ML estimates for possibly hypothetical materials (not calculations).

MoSi2(110)/monolayer PtSe2 by ML-r2SCAN+rVV10 → rigid work of separation 1.13 J m-2
HfSi2 on AlGaN2(10-10) by ML-r2SCAN with HSE06 band edges (remark: this method failed a lab check) → n-type barrier height 1.39 eV
Mo8Li4N16O2 in P2_1/c by ML-r2SCAN+rVV10 → conduction-band effective mass 1.24 mₑ
Co2PdSe6 in C2/m by ML-HSE → estimated bandgap energy 0.00 eV
amorphous B93Y7 oxide by ML-r²SCAN (remark: a learned potential made the glass) → εs 4.52
Pt31AuS32 in Immm by ML-r2SCAN+rVV10 (remark: without LO-TO splitting) → highest optical phonon frequency at Γ 475 1/cm
SrSi(BO3)2 in R-3 by ML-r2SCAN+rVV10 → conduction-band effective mass 1.11 mₑ
Sr2Ca2Al15 in R-3m, (01-12) facet by ML-r²SCAN → work function 3.49 eV
SrNd8Y7Te24 in P-1, (010) facet by ML-r²SCAN → E_surf 0.40 J m-2
Ca2SnO4 in I4/mmm by ML-r2SCANh → total (electronic + ionic) dielectric constant 34.8
IrW3 in Immm by ML-r2SCAN, from the Fermi surface → average plasma frequency ωp 6.09 eV
In0.1875Al0.1875Ga0.625N/ZnO on GaN(10−10) by ML-HSE06 + SOC (remark: this method failed a lab check) → barrier height for electrons going from In0.1875Al0.1875Ga0.625N to ZnO -0.09 eV
Fe2MoO6 in P2_1/c by ML-r2SCAN+U → estimated bandgap energy 1.98 eV
amorphous Hf69W22Ge9 oxide by ML-r²SCAN (remark: a learned potential made the glass) → εs 15.0
LiNbSe3 in Cmcm by ML-r²SCAN (remark: without LO-TO splitting) → highest optical phonon frequency at Γ 341 1/cm
Cs3TaS4 in Pnma, (011) surface, from the bulk band edges by ML-r2SCAN+rVV10 → ionization energy 4.76 eV
amorphous Si0.91Al0.09O0.619N0.891 by ML-r2SCAN+rVV10 (remark: a learned potential made the glass) → Young modulus 187 GPa
amorphous 29.9Y2O3·55.8SiO2·14.3ZnO by ML-r2SCAN+rVV10 (remark: a learned potential made the glass) → formation energy per atom -3.30 eV per atom
USn2S4 in Pbam by ML-r2SCAN+rVV10 → conduction-band effective mass 4.7 mₑ
K(110) on a La2SiO5(010) substrate by ML-r2SCAN+rVV10 (remark: this method failed a lab check) → separation work 0.47 J m-2
LiScBi in P2_1/m by ML-r2SCAN, quasi-harmonic to first order → r²SCAN orientation-averaged coefficient of linear thermal expansion at 300 K 17.7 ×10⁻⁶ K⁻¹
IrO2(110)/monolayer MoSe2 by ML-r2SCAN+rVV10 with HSE06 band edges (remark: this method failed a lab check) → n-type barrier height 1.53 eV
MgBe2N2(0001)/AgGaTe2(101) stack by ML-r2SCAN+rVV10 with HSE06 band edges → barrier height for holes going from MgBe2N2 to AgGaTe2 -0.67 eV
Li2HfAsP in P3m1 by ML-r²SCAN → E_form -1.01 eV per atom
β-(AlxGa1−x)2O3 (x = 0.625)/β-(AlxGa1−x)2O3 (x = 0.375) heterojunction, strained to β-Al1.25In0.5Ga0.25O3 (001) by an ML model of a dielectric-dependent hybrid + SOC (remark: this method failed a lab check) → barrier height for holes going from β-Al1.25Ga0.75O3 to β-Al0.75Ga1.25O3 -0.14 eV
Mn2FeZn in P4/mmm, (113) facet by ML-r²SCAN → E_surf 1.86 J m-2
Al3ONTe2 in Pnma by ML-r²SCAN → conduction-band effective mass 0.39 mₑ
Hf3Os2Si2 in I4/mmm by ML-r²SCAN → rigidity modulus 104 GPa
FrCuNpSe3 in Cmcm by ML-r2SCAN+rVV10 → conduction-band effective mass 3.7 mₑ
amorphous 65.8TiO2·24.2P2O5·10.1Al2O3 by ML-r²SCAN (remark: a learned potential made the glass) → εs 11.8
CaTiO3(010)/Sr2NiS3(001) [Immm] stack by ML-r2SCAN+rVV10 with HSE06 band edges → barrier height for holes going from CaTiO3 to Sr2NiS3 -2.05 eV
La2Pd4PtSn3 in P-4m2 by ML-r²SCAN → E_form -0.81 eV per atom